# Predictions of a model fitted to DFT

## Sr5B2H17C6O2 (C2/m)
ML-DFT-HSE06 results
estimated E_gap: 3.0 eV

## Zn(10-10) contact to 1L-GaS
ML-r2SCAN+rVV10 results
W_ad (unrelaxed): 0.3 J/m2

## Ba1 O8 S1 V2 (P2_1/c, monoclinic), Ni_{V} center
ML-r2SCAN with HSE06 band edges results
remark: further charges may be stable
acceptor ionization energy (0/-1): 2.1 eV

## NaTiBe2Cu3H2Se5 (P1), Ge on Cu's site
ML-DD-RSH-CAM results
remark: further charges may be stable
acceptor ionization energy (0/-1): 1.9 eV